Estimated by a model fitted to DFT

formula, symmetry, system, theory, remark, result
4H-SiC, -, complex formed by Cl substituting for C and an interstitial vanadium atom, ML-HSE06, shallow levels aren't counted, (+1/0) donor level above the valence band 2.31 eV
zircon (ZrSiO4), -, Na_Zr substitution beside C replacing a Si atom, estimated HSE06, shallow levels aren't counted, transition level for +1/0 relative to the VBM 0.5 eV
polar orthorhombic HfO2, "Pca2_1, no. 29", Sr dopant on a Hf site adjacent to vanadium in an interstitial position, ML-DFT-HSE06, shallow levels aren't counted, transition level above valence band (-3/-4) 5.77 eV
rutile GeO2, P42/mnm, Ca_Ge-Zr_Ge complex, ML-estimated HSE06, shallow levels aren't counted, transition level above valence band (-1/-2) 1.34 eV
silicon, -, Cu interstitial paired with a H atom at an interstitial site, ML-predicted HSE06, shallow levels aren't counted, ε(+2/0) − E_V 0.04 eV
rutile SnO2, -, nearest-neighbour configuration of an interstitial Fe atom and Mg at a site normally held by Sn, estimated HSE06, shallow levels aren't counted, transition level for +2/+1 relative to the VBM 0.39 eV
alpha-quartz SiO2, P3221, nearest-neighbour pair of one F atom in place of a host O atom and an extra Cu atom between lattice sites, ML-HSE06, shallow levels aren't counted, ε(+3/+2) referenced to the valence band edge 0.61 eV
wurtzite AlN, -, nearest-neighbour configuration of Zr on the Al sublattice and P substituting for Al, ML-estimated HSE06, shallow levels aren't counted, ε(-1/-2) − E_V 5.07 eV
InGaZnO4, P2/m, "Ca on In's site next to interstitial F, an ordered alloy", ML-estimated HSE06, shallow levels aren't counted, ε(+1/0) referenced to the valence band edge 0.39 eV
zinc-blende InP, F-43m, B_In-P_In pair, surrogate HSE06, shallow levels aren't counted, transition level for +2/+1 relative to the VBM 0.9 eV
rhombohedral LaAlO3, -, Fe_La-Sr_La pair, ML-predicted HSE06, shallow levels aren't counted, ε(-2/-3) referenced to the valence band edge 5.04 eV
2H-WSe2, P63/mmc, interstitial W immediately neighbouring the Cr_i defect, ML-predicted HSE06, shallow levels aren't counted, +3/+2 thermodynamic level (from VBM) 0.04 eV
bixbyite In2O3, -, substitutional Hf on the In sublattice next to a Ni interstitial, ML-HSE06, shallow levels aren't counted, E(+3/+2) − E_VBM 1.69 eV
MgO, Fm-3m, P substituting for O paired with substitutional Ti on the Mg sublattice, ML-predicted HSE06, shallow levels aren't counted, +2/+1 thermodynamic level (from VBM) 1.34 eV
wurtzite GaN, P63mc, one Na atom in place of a host Ga atom immediately neighbouring one Ge atom in place of a host Ga atom, estimated HSE06, shallow levels aren't counted, +1/0 ionization level above the VBM 0.24 eV
diamond, -, Ga_C-Si_C pair, surrogate HSE06, shallow levels aren't counted, 0/-1 level relative to the VBM 2.72 eV